Estimates, from a fitted model

compound | ML-estimated Young modulus [GPa]
NNb$_{2}$Sb, 179
Nb2PtC, 281
thulium oxide TmO$_{2}$, 204
Li2MnAsO11, 35.0
BGa$_{2}$, 142
lanthanum tantalum oxide La$_{3}$TaO$_{7}$ (Fm-3m), 179
Hf-Ti compound Hf$_{0.15}$Ti$_{0.85}$, 120
C$_{4}$Mg$_{3}$NTi$_{2}$, 244
Fe3C2, 252
Nb-Pb compound Nb$_{0.83}$Pb$_{0.17}$ (Im-3m), 148
Ge0.8C2Sn0.2Ti3, 305
Hf0.89Fe0.11C, 414
Ni-Cu compound Ni$_{0.8}$Cu$_{0.2}$, 202
Ge$_{5}$NbTaTiVZr, 238
aluminum molybdenum nitride AlMo$_{2}$N (P6$_{3}$/mmc), 282
titanium niobium carbide Ti$_{0.3}$Nb$_{0.7}$C (Fm-3m), 500
Pt-Rh compound Pt$_{0.67}$Rh$_{0.33}$, 246
Al$_{3}$O$_{14}$SbSi$_{2}$Sr$_{3}$, 136
Ni-Ag-Au compound NiAg$_{0.06}$Au$_{0.94}$, 138
C$_{5}$CeHfNbTiV, 334
lanthanum neodymium boride La$_{0.36}$Nd$_{0.64}$B$_{6}$ (Pm-3m), 293
Ti0.5Zr0.5B2, 547
Mn5Pd4, 161
CoAl$_{4}$B$_{1.97}$Ni$_{0.03}$O$_{10}$ (P2$_{1}$/c), 319